Surrogate-model predictions

1. P42/mnm IrO2(100) on R-3m KPrTe2(10-14): ML-predicted r2SCAN+rVV10 (remark: this method failed a lab check: work of separation) ideal work of separation (W_sep) 1.77 J m-2
2. Cmcm BaPdS2(010) on R-3m YOF(0001): ML-predicted r2SCAN+rVV10 ideal work of separation (W_sep) 0.37 J m-2